{"formula": "C17H18O2", "sg": "P21, monoclinic", "xc": "ML-r2SCAN", "high-frequency dielectric constant ε_∞ (r2SCAN)": 2.80}
{"formula": "C11H7Cl3N2O", "sg": "P-1, triclinic", "xc": "ML-r2SCAN", "high-frequency dielectric constant ε_∞ (r2SCAN)": 3.07}
{"formula": "amorphous ZnO–GeO2–WO3 (55 mol% ZnO, 26 mol% GeO2, 19 mol% WO3)", "xc": "ML-r2SCAN", "remark": "a learned potential made the glass", "static dielectric constant ε_0": 11.2}
{"formula": "Li(110) [Im-3m]/YbSi2(11-21) [P6/mmm] stack, lattice match 2", "xc": "ML-r2SCAN+rVV10", "remark": "this method failed a lab check", "work of separation [J/m^2]": 1.60}
{"formula": "ZrMoC2", "sg": "R-3m", "xc": "ML-PBEsol", "electron-phonon resistivity at 300 K [μΩ cm]": 48}
{"formula": "amorphous Ta0.7Al0.3O2.2 gate dielectric on GaN", "xc": "ML-r2SCAN with hybrid band edges", "remark": "a learned potential made the glass; this method failed a lab check", "electron tunneling barrier [eV]": 1.61}
{"formula": "Fd-3m Si(100) on Pnma CaSc2O4(001)", "xc": "ML-r2SCAN+rVV10 with HSE06 band edges", "valence band offset (Si relative to CaSc2O4) [eV]": 3.48}
{"formula": "P2S7", "sg": "P-1, triclinic", "xc": "ML-r2SCAN+rVV10", "remark": "without LO-TO splitting", "highest-frequency Γ mode without LO–TO splitting [cm^-1]": 697}
{"formula": "magnesium germanium nitride", "sg": "Pna21, orthorhombic", "case": "(010) surface plane, from the bulk band edges", "xc": "ML-r2SCAN", "ionization energy [eV]": 5.86}
{"formula": "RhPSe", "sg": "P213, cubic", "case": "arsenic incorporated on the selenium sublattice", "xc": "ML-r2SCAN with HSE06 band edges", "remark": "further charges may be stable", "charge-state transition level (0/-) referenced to the VBM [eV]": 0.00}
{"formula": "Sc6Ni7Pd16", "sg": "Fm-3m", "xc": "ML-r2SCAN", "bulk modulus [GPa]": 159}
{"formula": "Cs3TcO5", "sg": "Cmcm", "xc": "ML-r2SCAN", "hole effective mass [m₀]": 16.1}